Estimated by a model fitted to DFT

Within ML-predicted r2SCAN+rVV10, a ZrS(001) (P4/nmm)/PtGe2(010) (Pnnm) junction is found to have a work of separation of 1.3 J/m².

Within ML-predicted r2SCAN+rVV10, P63/mmc Tb(10-10) on P6/mmm HfB2(10-11) is found to have a work of separation of 3.3 J/m².

a CdSe(11-20) (P63mc)/SiO2(110) (I-42d) junction was studied in ML-predicted r2SCAN+rVV10, where its work of separation equals 0.6 J/m².

Within ML-predicted r2SCAN+rVV10, NiAl(110) on PdSi(011) (MnP structure) (remark: this method has passed no lab check, and failed one on pairs that react) is found to have a work of separation of 2.5 J/m².

Within ML-predicted r2SCAN+rVV10, R-3 Pd20Te7(11-20) on F-43m ErAuSn(110) (remark: this method failed a lab check: work of separation) is found to have a work of separation of 2.5 J/m².

Within ML-predicted r2SCAN+rVV10, a VH2(110) (Fm-3m)/Ca3BiN(110) (Pm-3m) junction (remark: this method failed a lab check: work of separation) is found to have a work of separation of 1.7 J/m².

a LaSe(100) (Fm-3m)/VN(100) (Fm-3m) junction was studied in ML-predicted r2SCAN+rVV10, where its work of separation equals 1.4 J/m².

Within ML-predicted r2SCAN+rVV10, an Al(100) (Fm-3m)/Ga4GeO8(20-1) (C2/m) junction (remark: this method failed a lab check: work of separation) is found to have a work of separation of 0.8 J/m².

Within ML-predicted r2SCAN+rVV10, a Ni3Si(110) (Pm-3m)/NbTe4(100) (P4/mcc) junction is found to have a work of separation of 2 J/m².

R-3m CuGaO2(01-12) on Fm-3m GeTe(100) was studied in ML-predicted r2SCAN+rVV10, where its work of separation equals 0.6 J/m².

Within ML-predicted r2SCAN+rVV10, a ZnSe(111)B (F-43m)/InP(111)B (F-43m) junction is found to have a work of separation of 0.9 J/m².

Within ML-predicted r2SCAN+rVV10, a Ge(100) (Fd-3m)/KMgF3(110) (Pm-3m) junction is found to have a work of separation of 0.6 J/m².